Surrogate-model predictions for known or invented materials.

We ran ML-DFT-r2SCAN on a-HfSiO₄ with an OsSr metal gate (remark: a learned potential made the glass) and found that its unrelaxed work of separation is 2.1 J/m².
We ran ML-DFT-r2SCAN on a-Al₂O₃ with a BaOs metal gate (remark: a learned potential made the glass) and found that its unrelaxed work of separation is 1.8 J/m².
We ran ML-DFT-r2SCAN on a-Al₂O₃ with an AgTi metal gate, with 4.5 interfacial O atoms per nm² (remark: a learned potential made the glass) and found that its unrelaxed work of separation is 2.5 J/m².
We ran ML-DFT-r2SCAN on a-HfO₂ with a Ca₃Nb metal gate (remark: a learned potential made the glass) and found that its unrelaxed work of separation is 3.0 J/m².
We ran ML-DFT-r2SCAN on Al3Cr on amorphous HfO2 with 2 O/nm² between them (remark: a learned potential made the glass) and found that its unrelaxed work of separation is 2.4 J/m².
When a-Al₂O₃ with a FeIr metal gate, with 2 interfacial O atoms per nm² is calculated with ML-DFT-r2SCAN (remark: a learned potential made the glass), the unrelaxed work of separation is 1.8 J/m².
When crystalline Ti3ZrN4 on amorphous HfO2 with 7 O/nm² between them is calculated with ML-DFT-r2SCAN (remark: a learned potential made the glass), the unrelaxed work of separation is 4.6 J/m².
We ran ML-DFT-r2SCAN on N3Zr on amorphous HfO2 (remark: a learned potential made the glass) and found that its unrelaxed work of separation is 2.1 J/m².
We ran ML-DFT-r2SCAN on a-HfO₂ with a Re₃Pt metal gate (remark: a learned potential made the glass) and found that its unrelaxed work of separation is 2.3 J/m².
We ran ML-DFT-r2SCAN on ZrOs on amorphous HfO2 (remark: a learned potential made the glass) and found that its unrelaxed work of separation is 3.5 J/m².
We ran ML-DFT-r2SCAN on a-Al₂O₃ with a crystalline AgIr metal gate (remark: a learned potential made the glass) and found that its unrelaxed work of separation is 1.0 J/m².
When a-HfO₂ with a RhTl metal gate is calculated with ML-DFT-r2SCAN (remark: a learned potential made the glass), the unrelaxed work of separation is 0.3 J/m².
When a-ZrO₂ with a crystalline Hf₃MnN₄ metal gate, with 2 interfacial O atoms per nm² is calculated with ML-DFT-r2SCAN (remark: a learned potential made the glass), the unrelaxed work of separation is 4.6 J/m².
We ran ML-DFT-r2SCAN on ScV on amorphous SiO2 (remark: a learned potential made the glass) and found that its unrelaxed work of separation is 3.3 J/m².
We ran ML-DFT-r2SCAN on crystalline W3HfC4 on amorphous ZrO2 with 7 O/nm² between them (remark: a learned potential made the glass) and found that its unrelaxed work of separation is 2.9 J/m².
When a-ZrO₂ with a crystalline TaZr metal gate is calculated with ML-DFT-r2SCAN (remark: a learned potential made the glass), the unrelaxed work of separation is 4.1 J/m².
We ran ML-DFT-r2SCAN on Sr3Sb on amorphous HfO2 (remark: a learned potential made the glass) and found that its unrelaxed work of separation is 2.5 J/m².
We ran ML-DFT-r2SCAN on a-Al₂O₃ with an AlHf metal gate (remark: a learned potential made the glass) and found that its unrelaxed work of separation is 2.2 J/m².
When HfOs on amorphous HfO2 is calculated with ML-DFT-r2SCAN (remark: a learned potential made the glass), the unrelaxed work of separation is 3.8 J/m².
We ran ML-DFT-r2SCAN on a-Al₂O₃ with a CdSc metal gate (remark: a learned potential made the glass) and found that its unrelaxed work of separation is 2.6 J/m².
We ran ML-DFT-r2SCAN on a-ZrO₂ with a Ta₃Ag metal gate, with 7 interfacial O atoms per nm² (remark: a learned potential made the glass) and found that its unrelaxed work of separation is 2.8 J/m².
We ran ML-DFT-r2SCAN on a-Al₂O₃ with a Sb₃Ni metal gate (remark: a learned potential made the glass) and found that its unrelaxed work of separation is 0.2 J/m².
When a-SiO₂ with a NiTi metal gate is calculated with ML-DFT-r2SCAN (remark: a learned potential made the glass), the unrelaxed work of separation is 2.2 J/m².
We ran ML-DFT-r2SCAN on a-HfSiO₄ with a crystalline WTiN₂ metal gate, with 4.5 interfacial O atoms per nm² (remark: a learned potential made the glass) and found that its unrelaxed work of separation is 2.9 J/m².
When a-ZrO₂ with a largely disordered Lu₃Tl metal gate is calculated with ML-DFT-r2SCAN (remark: a learned potential made the glass), the unrelaxed work of separation is 4.9 J/m².
When a-Al₂O₃ with a Mg₃Ba metal gate is calculated with ML-DFT-r2SCAN (remark: a learned potential made the glass), the unrelaxed work of separation is 1.7 J/m².
When a-Al₂O₃ with a crystalline TiZrN₂ metal gate is calculated with ML-DFT-r2SCAN (remark: a learned potential made the glass), the unrelaxed work of separation is 1.6 J/m².
We ran ML-DFT-r2SCAN on a-HfO₂ with an AlTc metal gate (remark: a learned potential made the glass) and found that its unrelaxed work of separation is 2.3 J/m².
We ran ML-DFT-r2SCAN on a-ZrO₂ with a crystalline NbHfC₂ metal gate, with 2 interfacial O atoms per nm² (remark: a learned potential made the glass) and found that its unrelaxed work of separation is 4.0 J/m².
We ran ML-DFT-r2SCAN on a-HfO₂ with a CoY metal gate (remark: a learned potential made the glass) and found that its unrelaxed work of separation is 3.1 J/m².
When crystalline V3Ru on amorphous HfO2 is calculated with ML-DFT-r2SCAN (remark: a learned potential made the glass), the unrelaxed work of separation is 3.3 J/m².
When a-Al₂O₃ with a crystalline Zr₃PtN₄ metal gate is calculated with ML-DFT-r2SCAN (remark: a learned potential made the glass), the unrelaxed work of separation is 1.8 J/m².